Surrogate-model predictions

Task: estimate the ML-r2SCAN+rVV10 result for Zr(0001) grown on PbSe(111) (remark: this method failed a lab check: work of separation).
Answer: work of separation 2.38 J/m²

Q: What does ML-r2SCAN+rVV10 give for Nb(100) grown on NiSi₂(111)?
A: The work of separation is 4.05 J/m².

Task: estimate the ML-r2SCAN+rVV10 result for I4/mmm Ba2ZrS4(001) on P213 OsSi(100).
Answer: work of separation 1.88 J/m²

Q: What does ML-r2SCAN+rVV10 give for Zn(0001) grown on A15 W(110)?
A: The work of separation is 3.59 J/m².